Estimates for ideal, clean interfaces

formula & theory & remark & work of separation W$_{sep}$ [J m⁻²] \\
\hline
cubic PdAs$_2$(100) grown on hexagonal NbAu$_2$(11$\bar{2}$0) & estimated r2SCAN+rVV10 & - & 2.59 \\
hexagonal LiPd(0001) grown on rhombohedral CdCl$_2$(0001) & estimated r2SCAN+rVV10 & this method failed a lab check: work of separation & 1.32 \\
P4/mmm FePd(101) on P63/mmc BaNiO3(10-10) & estimated r2SCAN+rVV10 & this method failed a lab check: work of separation & 1.34 \\
tetragonal Pt$_2$Si(101) grown on monoclinic TaSe$_3$(001) & estimated r2SCAN+rVV10 & - & 1.09 \\
trigonal Tm$_2$O$_2$S(0001) grown on hexagonal Si$_3$N$_4$(0001) & estimated r2SCAN+rVV10 & - & 3.46 \\
orthorhombic V$_3$B$_4$(112) grown on orthorhombic NiSi(001) & estimated r2SCAN+rVV10 & - & 3.28 \\
tetragonal Zr$_5$Te$_4$(100) grown on cubic Co$_2$MnGe(111) & estimated r2SCAN+rVV10 & - & 2.32 \\
hexagonal Co(10$\bar{1}$0) grown on tetragonal HfH$_2$(112) & estimated r2SCAN+rVV10 & - & 3.44 \\